Learned estimates of DFT results for real and hypothetical materials

Bi (R-3m), dilute Ru solute by ML-r2SCAN+rVV10 → solution enthalpy referenced to the pure solute element 2.42 eV
phosphorus (P) (#141), isolated Zr solute atom by ML-r2SCAN meta-GGA → solution enthalpy referenced to the pure solute element -1.62 eV